ML estimates (not first-principles results):

Calculations on BaDy6Zn5 in Immm with ML-DFT-r2SCAN yield a σ$_{abs}$/V for a small spherical nanoparticle in water at λ = 700–1350 nm of 6.23 μm²/μm³.

With ML-DFT-r2SCAN, we obtain for Al3 Au1 Ge2 Y3 in P$\bar{6}$2m, #189 a σ$_{abs}$/V for a small spherical nanoparticle in water at λ = 700–1350 nm of 4.45 μm²/μm³.